Formula	Symmetry	Functional	Calculated density [g cm⁻³]
NiPd2B	Pnma, orthorhombic	ML-r²SCAN	10.0
Sc6MgZr	P4/mmm, tetragonal	ML-r²SCAN	3.28
Ca4Au3Sc	Pmm2	ML-r²SCAN	6.12
Te5W4Mn	P4/mmm, tetragonal	ML-r²SCAN	9.3
YZr	R-3m, rhombohedral	ML-r²SCAN+rVV10	5.42
BaPbCl4	C2/m, monoclinic	ML-r²SCAN+rVV10	4.24
Cs3Cu2MgMo4O16	I-42d, tetragonal	ML-r²SCAN+U	4.17
Mo24H10Cr2F4O10P2	P-1, triclinic	ML-r²SCAN+rVV10	7.19
ZrNb2Ir3	P4/mmm, tetragonal	ML-r²SCAN	14.4
Ca3Ti2Bi2	Immm, orthorhombic	ML-r²SCAN	5.29
Cd4GaTe4As3P	I-4, tetragonal	ML-r²SCAN+rVV10	5.44
Pd4PtCuP2	Pm, monoclinic	ML-r²SCAN	10.8
CsPd2P2	I4/mmm, tetragonal	ML-r²SCAN	5.73
Y2CuZnGa2	Ibam, orthorhombic	ML-r²SCAN	6.26
Sc3HfZr2	Pmmn, orthorhombic	ML-r²SCAN	5.87
Hg7CdAcY15O32	R3m, rhombohedral	ML-r²SCAN+rVV10	6.81
Mg2Ba7Ga3	P-3m1, trigonal	ML-r²SCAN	4.03
TiMoIn3	C2/m, monoclinic	ML-GGA-PBEsol	8.15
KSn4Se5	I4/m	ML-r²SCAN	5.42
LiGe2AlTe4	Pmm2, orthorhombic	ML-r²SCAN+rVV10	5.17
Ba2NiHf3O12	R-3m, rhombohedral	ML-r²SCAN	7.12
CaNi2ZnGa2	I-42d, tetragonal	ML-r²SCAN	6.01
Pb2SrZrH2O4	P21/c, monoclinic	ML-r²SCAN	7.09
La3InBi2Te3S6	P-1, triclinic	ML-r²SCAN+rVV10	5.93